Output of a DFT surrogate for materials that may not exist (not simulated directly):

At the ML-DFT-HSE06 level, a (100)-oriented surface of CrGeSbO6 (space group No. 102) (from the bulk band edges) shows an ionisation energy of 9.1 eV.